compound	symmetry	system	method	remark	result
Fe4Sc2O9	Imm2	(110) surface	ML-r²SCAN	-	ionization potential 5.52 eV
Al₃CuP₂Se₂(001) slab	P4̄m2, No. 115	from the bulk band edges	ML-HSE	-	ionization potential 5.50 eV
hexagonal YSi₂(101̄1) deposited on cubic TmNiSb(110)	-	-	ML-r2SCAN+rVV10	this method failed a lab check	work of separation 1.85 J/m²
amorphous B₆Fe₆₉P₁₅Si₁₀	-	-	ML-r²SCAN	a learned potential made the glass	density 6.80 g/cm³